| Crystal | Method | Remark | Ideal work of separation [J m-2] |
|---|---|---|---|
| Rh (001) bonded to BaO-terminated cubic perovskite-type BaTiO$_{3}$ (001) | ML-r²SCAN+rVV10 | this method failed a lab check | 1.0 |
| AgMg (110) bonded to ZrO$_{2}$ (001) (baddeleyite type) | ML-r²SCAN+rVV10 | this method failed a lab check | 1.3 |